Property summary for Ba$_{3}$PbBr$_{2}$F$_{8}$: ML-estimated index n, 1.7.

Property summary for Na$_{2}$PtF$_{6}$: ML-estimated index n, 1.5.